{"formula": "non-crystalline aluminum magnesium silicon zirconium oxynitride (Al0.3Mg0.28Si0.27Zr0.15O0.938N0.421)", "xc": "ML-r²SCAN+rVV10", "remark": "a learned potential made the glass", "formation energy per atom (E_form) [eV per atom]": -2.53}
{"formula": "cubic Y6ThSe8", "sg": "Fm-3m, No. 225", "xc": "ML-r2SCAN meta-GGA", "average linear thermal expansion coefficient at 300 K [ppm/°C]": 12.0}
{"formula": "tetragonal SiSn2O4", "sg": "P4_2/mbc, No. 135", "xc": "ML-r2SCAN meta-GGA", "κL (avg., isotopically pure, 300 K, r2SCAN-BTE) [W/(m·K)]": 4.7}
{"formula": "Tl on a GaP (110) substrate", "xc": "ML-r2SCAN meta-GGA", "interface energy E_int [J m-2]": 0.86}
{"formula": "Ti5Ge3 on a Si (111) substrate, with segregated Al", "xc": "ML-r2SCAN meta-GGA", "interface energy E_int [J m-2]": 0.61}
{"formula": "hexagonal Mn2Tc3Si", "sg": "P6_3/mmc, No. 194", "case": "(0001) surface", "xc": "ML-r2SCAN meta-GGA", "workfunction [eV]": 4.37}
{"formula": "CuPd (110) coating on MnP-structured PtSi (011)", "xc": "ML-r²SCAN+rVV10", "remark": "this method failed a lab check", "ideal work of separation (W_sep) [J m-2]": 3.18}
{"formula": "monoclinic LiAu3Ni2O6", "sg": "C2/m, No. 12", "xc": "ML-r2SCAN meta-GGA", "heat of formation [eV per atom]": -0.85}
{"formula": "LaHfB4", "sg": "C2", "xc": "ML-r2SCAN meta-GGA", "bulk modulus [GPa]": 169}
{"formula": "4H SiC(0001)A on P21/c Ba2TiO4(001), fit 2", "xc": "ML-r²SCAN+rVV10 with HSE06 band edges", "valence-band edge of SiC above that of Ba2TiO4 [eV]": 2.16}
{"formula": "TiIr3 on a Si (100) substrate, with segregated P", "xc": "ML-r²SCAN with HSE06 band edges", "remark": "this method failed a lab check", "Schottky barrier Φn [eV]": 0.52}
{"formula": "SrTiO3", "sg": "Pm-3m", "case": "(210) surface, from the bulk band edges", "xc": "ML-r2SCAN meta-GGA", "ionization potential (IP) [eV]": 5.70}